{"compound": "triclinic Li4Co4Ni9H54Pd9", "space_group": "P1, no. 1", "method": "ML-r²SCAN", "DOS at E_F [per eV per atom]": 0.125}
{"compound": "monoclinic Cd3Ge4S7", "space_group": "Pm, no. 6", "method": "ML-r2SCAN+rVV10", "Young's modulus of elasticity [GPa]": 49.6}
{"compound": "orthorhombic rubidium metatitanate", "space_group": "Cmce, no. 64", "system": "at T = 300 K", "method": "ML-r²SCAN", "median mean free path of heat-carrying phonons [nm]": 5.8}
{"compound": "trigonal SrAg2GeSe4", "space_group": "P3221, no. 154", "method": "ML-r2SCAN and r2SCAN+rVV10", "vibrational part of the static dielectric constant": 6.1}